ML-DFT (r2SCAN) predicts that a-La0.51Si0.41Ta0.08O1.43N0.23 (remark: a learned potential made the glass) has a formation energy of -3.10 eV/atom.
ML-DFT (r2SCAN) gives a-Al2O3-SiO2-Y2O3 (34.4 mol% Al2O3 and 18.3 mol% Y2O3, balance SiO2) (remark: a learned potential made the glass) a formation energy of -3.24 eV/atom.
ML-r2SCAN+D3 predicts that a-Te61Se19Al17As3 (remark: a learned potential made the glass) has a formation energy of -0.17 eV/atom.
ML-DFT (r2SCAN) predicts that a-Si0.84Y0.16O1.67N0.17 (remark: a learned potential made the glass) has a formation energy of -2.84 eV/atom.
ML-r2SCAN+D3 predicts that amorphous Ge44Si14Se42 (remark: a learned potential made the glass) has a formation energy of -0.09 eV/atom.
ML-DFT (r2SCAN) predicts that a-Si0.88Sc0.12O1.18N0.51 (remark: a learned potential made the glass) has a formation energy of -2.35 eV/atom.
ML-DFT (r2SCAN) predicts that amorphous Ga77Sr23 oxide (remark: a learned potential made the glass) has a formation energy of -2.44 eV/atom.
ML-DFT (r2SCAN) predicts that a-La2O3-SiO2-Y2O3 (33.6 mol% La2O3 and 6.3 mol% Y2O3, balance SiO2) (remark: a learned potential made the glass) has a formation energy of -3.44 eV/atom.
ML-r2SCAN+D3 predicts that a-Se66Ge26As8 (remark: a learned potential made the glass) has a formation energy of -0.14 eV/atom.
ML-DFT (r2SCAN) gives amorphous Si77Ta23 oxynitride with 25% N (remark: a learned potential made the glass) a formation energy of -2.35 eV/atom.
ML-r2SCAN+D3 predicts that a-S59Ge27Sb14 (remark: a learned potential made the glass) has a formation energy of -0.23 eV/atom.
ML-r2SCAN+D3 gives amorphous Ge20Sb6S60Te14 (remark: a learned potential made the glass) a formation energy of -0.16 eV/atom.
ML-DFT (r2SCAN) predicts that a-Al2O3-SiO2-Sc2O3 (41.4 mol% Al2O3 and 9 mol% Sc2O3, balance SiO2) (remark: a learned potential made the glass) has a formation energy of -3.11 eV/atom.
ML-r2SCAN+D3 predicts that amorphous Ge17Sb11Se41S31 (remark: a learned potential made the glass) has a formation energy of -0.15 eV/atom.
ML-DFT (r2SCAN) gives amorphous Al50Sc36Ge14 oxide (remark: a learned potential made the glass) a formation energy of -3.15 eV/atom.
ML-DFT (r2SCAN) predicts that amorphous Al42Si40Y18 oxynitride with 15% N (remark: a learned potential made the glass) has a formation energy of -2.85 eV/atom.